Machine-learning estimates, not calculations

According to ML-estimated r²SCAN+rVV10, barium hexafluoronickelate(IV) (11-20) (R-3m) covered by silver subfluoride (01-11) (P-3m1) (remark: this method failed a lab check: work of separation) has a work of interfacial separation of 1.02 J m-2.
At the ML-estimated r²SCAN+rVV10 level, P63/mmc La(0001) on P63/mmc RhTe(10-10) shows a work of interfacial separation of 2.68 J m-2.
At the ML-estimated r²SCAN+rVV10 level, P6422 TaSi2(0001) on P4/mmm MnGa(001) shows a work of interfacial separation of 3.89 J m-2.
According to ML-estimated r²SCAN+rVV10, lead selenide (111) (Fm-3m) covered by niobium digermanide (0001) (P6222) (remark: this method failed a lab check: work of separation) has a work of interfacial separation of 1 J m-2.
At the ML-estimated r²SCAN+rVV10 level, lanthanum monotelluride (100) (Fm-3m) covered by BaPd (010) (Cmcm) shows a work of interfacial separation of 0.79 J m-2.
At the ML-estimated r²SCAN+rVV10 level, Ag2BaSnS4 (010) (I222) covered by Sr2PdO3 (001) (Immm) shows a work of interfacial separation of 0.41 J m-2.
At the ML-estimated r²SCAN+rVV10 level, rock salt-structured barium oxide (110) with a rhenium (0001) overlayer (remark: this method failed a lab check: a work of adhesion's change between two substrates) shows a work of separation (WoS) of 1.36 J m-2.
At the ML-estimated r²SCAN+rVV10 level, indium germanate (110) (C2/m) covered by FeAl3Si2 (100) (Pbcn) (remark: this method failed a lab check: work of separation) shows a work of interfacial separation of 1.87 J m-2.
According to ML-estimated r²SCAN+rVV10, barium calcium tungstate (001) (I4/m) covered by copper (100) (Fm-3m) (remark: this method failed a lab check: work of separation) has a work of interfacial separation of 0.97 J m-2.
According to ML-estimated r²SCAN+rVV10, sodium (100) (Im-3m) covered by Hf3AlN (021) (Cmcm) has a work of interfacial separation of 1.12 J m-2.
At the ML-estimated r²SCAN+rVV10 level, Pd20Te7 (11-20) (R-3) covered by titanium monoxide (001) (C2/m) shows a work of interfacial separation of 2.44 J m-2.
At the ML-estimated r²SCAN+rVV10 level, hafnium oxide (110) (Fm-3m) covered by zinc (10-10) (P63/mmc) (remark: this method failed a lab check: work of separation) shows a work of interfacial separation of 0.9 J m-2.
At the ML-estimated r²SCAN+rVV10 level, niobium disilicide (10-11) (P6222) covered by zirconium silicon sulfide (001) (P4/nmm) shows a work of interfacial separation of 1.27 J m-2.
According to ML-estimated r²SCAN+rVV10, cadmium (0001) (P63/mmc) covered by tantalum nitride (100) (Fm-3m) has a work of interfacial separation of 1.16 J m-2.
At the ML-estimated r²SCAN+rVV10 level, sodium (110) (Im-3m) covered by tantalum digermanide (10-11) (P6222) shows a work of interfacial separation of 1.38 J m-2.
According to ML-estimated r²SCAN+rVV10, Nb5N6 (10-10) (P63/mcm) covered by Mn5Ge3 (10-10) (P63/mcm) has a work of interfacial separation of 2.73 J m-2.
At the ML-estimated r²SCAN+rVV10 level, V6Si5 (011) (Ibam) covered by pentatitanium trisilicide (10-11) (P63/mcm) shows a work of interfacial separation of 4.07 J m-2.
At the ML-estimated r²SCAN+rVV10 level, strontium metatantalate (001) (Pnma) covered by gallium phosphide (110) (F-43m) shows a work of interfacial separation of 0.56 J m-2.
According to ML-estimated r²SCAN+rVV10, titanium(III) oxide (0001) (R-3c) covered by titanium monoboride (001) (Pnma) has a work of interfacial separation of 3.05 J m-2.
At the ML-estimated r²SCAN+rVV10 level, copper aluminum oxide (10-10) (P63/mmc) covered by lanthanum oxychloride (001) (P4/nmm) shows a work of interfacial separation of 0.27 J m-2.
At the ML-estimated r²SCAN+rVV10 level, ditungsten carbide (101) (Pbcn) covered by zirconium silicon sulfide (001) (P4/nmm) shows a work of interfacial separation of 2.03 J m-2.
At the ML-estimated r²SCAN+rVV10 level, copper aluminum ditelluride (110) (I-42d) covered by niobium iron antimonide (110) (F-43m) shows a work of interfacial separation of 2.03 J m-2.
According to ML-estimated r²SCAN+rVV10, Pm-3m YPt3(100) on Pm-3m Ca3PN(100) (remark: this method failed a lab check: work of separation) has a work of interfacial separation of 2.67 J m-2.
According to ML-estimated r²SCAN+rVV10, erbium (0001) (P63/mmc) covered by VRh3 (110) (Pm-3m) has a work of interfacial separation of 4.52 J m-2.
At the ML-estimated r²SCAN+rVV10 level, Mn5Ge3 (10-10) (P63/mcm) covered by Ni3Sn4 (001) (C2/m) shows a work of interfacial separation of 2.03 J m-2.
According to ML-estimated r²SCAN+rVV10, TiRu (110) (Pm-3m) covered by Ti3Se4 (10-10) (P63/m) has a work of interfacial separation of 2.13 J m-2.
At the ML-estimated r²SCAN+rVV10 level, magnesium diboride (10-10) (P6/mmm) covered by palladium (110) (Fm-3m) shows a work of interfacial separation of 4.51 J m-2.
According to ML-estimated r²SCAN+rVV10, matlockite-structured lanthanum oxybromide (001) with an indium (101) overlayer (remark: this method failed a lab check: a work of adhesion's change between two substrates) has a work of separation (WoS) of 0.25 J m-2.
At the ML-estimated r²SCAN+rVV10 level, rock salt-structured lithium fluoride (110) with a calcium (001) overlayer (remark: this method failed a lab check: a work of adhesion's change between two substrates) shows a work of separation (WoS) of 0.58 J m-2.
At the ML-estimated r²SCAN+rVV10 level, aluminum nitride (10-10) (P63mc) covered by bismuth (0001) (R-3m) (remark: this method failed a lab check: work of separation) shows a work of interfacial separation of 0.58 J m-2.
At the ML-estimated r²SCAN+rVV10 level, Pm-3n V3Ge(110) on P42/mnm SnO2(100) (remark: this method failed a lab check: work of separation) shows a work of interfacial separation of 4.75 J m-2.
At the ML-estimated r²SCAN+rVV10 level, P63/mmc Tb(0001) on Pm-3m YbPd(110) shows a work of interfacial separation of 2.18 J m-2.